Wherever a method is named below, the value is a machine-learned estimate of what it would give, not a calculation or measurement. Some random noise has been added.

The estimated r2SCAN+rVV10 prediction for the relaxed film-substrate work of separation of an overlayer of Cu(111) on NiGe(011) (MnP structure) with Cl at 0.45 monolayer coverage at the buried interface (remark: this method has passed no lab check, and failed one on pairs that react) is 0.65 J/m².
For an overlayer of Bi(0001) on MgB-ended MgB2(10-14) (aluminium diboride structure) with Mn at 7.8 atoms per nm² at the buried interface (remark: not checked against measurements), the relaxed separation energy per unit area at the estimated r2SCAN level of theory is about 1.5 J/m².
The estimated r2SCAN number for the relaxed interfacial work of separation of an overlayer of Ni(001) on baddeleyite-type ZrO2(-111) with Si impurities at 6.8e14 cm⁻² at the buried interface (remark: not checked against measurements) is 1.1 J/m².
For reference, the estimated r2SCAN work of adhesion (energy per area to part the interface into relaxed surfaces, leaving the impurity where the energy is lower) for RuO2(101) (rutile structure) coated with Pt(001), with 10.3 atoms of P per square nanometre at the boundary (remark: not checked against measurements) is about 1.71 J/m².
The value we adopt for the estimated r2SCAN+rVV10 work of adhesion (energy per area to part the interface into relaxed surfaces, leaving the impurity where the energy is lower) of CuAu(101) in contact with rhombohedral oxyfluoride-type YOF(0001) across an interface containing 1.3e15 atoms/cm² of H (remark: this method failed a lab check: a work of adhesion's change between two substrates) is about 0.4 J/m2.
Based on estimated r2SCAN+rVV10, the impurity-modified work of separation for the Sr(111)/TiAl-ended Ti3AlC(001) (antiperovskite structure) junction incorporating O impurities at 1.2e15 cm⁻² (remark: this method has passed no lab check, and failed one on pairs that react) is estimated at 1.9 J/m2.
Density functional theory with estimated r2SCAN+rVV10 puts the relaxed film-substrate work of separation for the interface between Au(111) and TaSi2(11-21) (C40 structure) containing 1 ML of F (remark: this method has passed no lab check, and failed one on pairs that react) at 0.5 J/m².
In the case of Nb(110) on Zr-ended CaZrO3(010) (orthorhombic perovskite structure) with 7.0 Mg atoms per square nanometre where the two meet (remark: not checked against measurements), the relaxed separation work (lower of the values for leaving the impurity on the film or on the substrate) from estimated r2SCAN is 1.26 J/m2.
At the estimated r2SCAN+rVV10 level, the relaxed adhesion energy (work per area to split the interface, minimized over which surface keeps the impurity) for Rh(111) in contact with IrO2(101) (rutile structure) across an interface containing Al at a coverage of 0.13 ML (remark: this method has passed no lab check, and failed one on pairs that react) is 2.5 J/m².
For the interface between In(101) and SrMoO3(110) (cubic perovskite structure) containing an amount of S equivalent to 1.25 ML (remark: not checked against measurements), the work of separation at the estimated r2SCAN level of theory is 1.00 J/m².
In this work, the work of separation (relaxed, with the impurity staying on whichever surface gives the lower energy) for the TiN(001)-on-WC-ended ζ-Fe2N-type W2C(110) interface carrying S at 0.56 monolayer coverage (remark: not checked against measurements) at the estimated r2SCAN level is 0.75 J/m².
What does estimated r2SCAN+rVV10 give for the separation energy per unit area (after relaxation, impurity kept on the side that minimizes the energy) of the TiAl(101)/ZrO2-ended BaZrO3(001) (cubic perovskite structure) interface with Al impurities at 4.5e14 cm⁻² (remark: this method failed a lab check: a work of adhesion's change between two substrates)? 1.5 J/m².
Within the estimated r2SCAN approximation, the interfacial work of separation for Ag(111) deposited over H impurities at 5.4e14 cm⁻² on Mo-ended Mo2B(001) (CuAl2 structure) (remark: not checked against measurements) takes the value 1.7 J/m².
Estimated r2SCAN+rVV10 work of separation after relaxation for Nb(110) bonded to ZrO2(210) (polar orthorhombic hafnia structure) with Mn impurities at 4.3e14 cm⁻² in between (remark: this method failed a lab check: a work of adhesion's change between two substrates): 2.3 J/m2.
Estimated r2SCAN+rVV10 | Fe(110) on Zr-ended aluminium diboride-type ZrB2(0001) with 9.6 atoms/nm² of Mn between them (remark: this method has passed no lab check, and failed one on pairs that react) | relaxed film-substrate work of separation | about 4.4 J/m2
If you need the relaxed separation work (lower of the values for leaving the impurity on the film or on the substrate) for the Zn(0001)/AlF3(11-20) (rhombohedral trifluoride structure) boundary decorated with B at an areal density of 3.6 nm^-2 (remark: not checked against measurements), estimated r2SCAN gives 0.28 J/m².
For the Ni(111)/Hf-ended SrHfO3(010) (orthorhombic perovskite structure) interface after the addition of a sheet density of 3.0e14 B atoms per cm² (remark: not checked against measurements), the estimated r2SCAN relaxed interfacial work of separation is 1.77 J/m².
